1. orthorhombic ZrTi2VC4 (#65), (Ti_C + C_Ti) defect complex, charge: 0: ML-r2SCAN energy to exchange two nearby atoms 8.17 eV
2. monoclinic BaCuSi2P3 (#11), (Si_Cu + Cu_Si) defect complex, charge: 0: ML-r2SCAN energy to exchange two nearby atoms 1.91 eV
3. tetragonal Pd2Si (#139), (Pd_Si + Si_Pd) defect complex, charge: 0: ML-r2SCAN energy to exchange two nearby atoms 2.79 eV
4. Y2MgSe4 (Pnma), Y and Mg on each other's sites, charge: 0: ML-r2SCAN+rVV10 energy to exchange two nearby atoms 1.37 eV
5. monoclinic CrMo2S4 (#15), (Mo_Cr + Cr_Mo) defect complex, charge: 0: ML-r2SCAN energy to exchange two nearby atoms 1.16 eV
6. orthorhombic KZnScS3 (#63), (Sc_Zn + Zn_Sc) defect complex, charge: 0: ML-r2SCAN+rVV10 energy to exchange two nearby atoms 1.94 eV
7. cubic Nb3Zn (#223), (Nb_Zn + Zn_Nb) defect complex, charge: 0: ML-r2SCAN energy to exchange two nearby atoms 0.48 eV
8. monoclinic V2Fe3Co4 (#12), (Fe_Co + Co_Fe) defect complex, charge: 0: ML-r2SCAN energy to exchange two nearby atoms -0.09 eV
9. triclinic C6H8BaN6O8 (#2), (C_N + N_C) defect complex, charge: 0: ML-r2SCAN+rVV10 energy to exchange two nearby atoms 1.49 eV
10. monoclinic La2Cu2Hf (#15), (Hf_Cu + Cu_Hf) defect complex, charge: 0: ML-r2SCAN energy to exchange two nearby atoms 1.32 eV
11. cubic Sc3GaC (#221), (Ga_Sc + Sc_Ga) defect complex, charge: 0: ML-r2SCAN energy to exchange two nearby atoms 5.87 eV
12. orthorhombic Pd2Au (#62), (Au_Pd + Pd_Au) defect complex, charge: 0: ML-r2SCAN energy to exchange two nearby atoms 0.19 eV
13. tetragonal LaTiRh (#129), (Ti_Rh + Rh_Ti) defect complex, charge: 0: ML-r2SCAN energy to exchange two nearby atoms 1.70 eV
14. cubic ZnGa2O4 (#227), (Ga_Zn + Zn_Ga) defect complex, charge: 0: ML-r2SCAN+U energy to exchange two nearby atoms 0.62 eV
15. orthorhombic MgV2O6 (#62), interchange of one Mg atom and one V atom, charge: 0: ML-r2SCAN energy to exchange two nearby atoms 2.07 eV
16. orthorhombic Li3Ag3B2O6 (#63), (Li_B + B_Li) defect complex, charge: 0: ML-r2SCAN energy to exchange two nearby atoms 2.09 eV
17. orthorhombic NbO(AsO4) (#62), (As_Nb + Nb_As) defect complex, charge: 0: ML-r2SCAN energy to exchange two nearby atoms 1.62 eV
18. Yb-124 (Ba2YbCu4O8), (Ba_Cu + Cu_Ba) defect complex, charge: 0: ML-r2SCAN energy to exchange two nearby atoms 3.41 eV
19. C4O8N8Cl4 (P21/c), C and N on each other's sites, charge: 0: ML-r2SCAN energy to exchange two nearby atoms 1.12 eV
20. SrCa(O2)2 (C2/m), Ca and Sr on each other's sites, charge: 0: ML-r2SCAN energy to exchange two nearby atoms 0.05 eV
21. AlV3 (Fm-3m), V and Al on each other's sites, charge: 0: ML-r2SCAN energy to exchange two nearby atoms 0.84 eV
22. orthorhombic FeAl6 (#63), (Al_Fe + Fe_Al) defect complex, charge: 0: ML-r2SCAN energy to exchange two nearby atoms 1.58 eV
23. cubic Nb3Ca3N (#227), (Nb_Ca + Ca_Nb) defect complex, charge: 0: ML-r2SCAN energy to exchange two nearby atoms 2.09 eV
24. LuMg2O6Sb (R3), Sb/Lu site exchange, charge: 0: ML-r2SCAN energy to exchange two nearby atoms 1.56 eV